Surrogate-model predictions

Within ML-estimated r2SCAN+rVV10, cubic RuAl(110) on top of hexagonal WSe$_2$(0001) (remark: this method failed a lab check: work of separation) is found to have a work of separation W$_{sep}$ of 1 J/m2.